Formula, Symmetry, System, Functional, Remark, Result
KBr (110)/Cd (0001) interface, -, -, ML-r2SCAN+rVV10, this method failed a lab check, interfacial work of adhesion (bounded above by 2γ of the metal) 0.311 J/m2
Hf2Ti4V2SiSe3, F-43m, -, ML-DFT-r2SCAN, -, ε2 at 633 nm 23.2
AuSbSe3, C2/m, -, ML-r2SCAN+rVV10, -, real part of the relative permittivity at 633 nm 10.9
intermetallic La2PtAl3, P6_3/mmc, -, ML-DFT-r2SCAN, -, interband contribution to ε2 at 1 eV 36.6
intermetallic Cu2Pd5Al, I4_1/acd, -, ML-DFT-r2SCAN, -, width of the hyperbolic frequency range 0.000 eV
intermetallic TiMn4In3, P4/mmm, -, ML-DFT-r2SCAN, -, modulus of elasticity 92 GPa
BaIF, P4/nmm, for T = 300 K, ML-r2SCAN+rVV10, -, Cv-weighted anharmonic phonon linewidth as % of frequency 2.48
Ba10LaTl3Si6O30, Pmma, -, ML-r2SCAN with spin–orbit coupling, -, linear-in-k valence-band spin-splitting parameter 0.0000 eV Å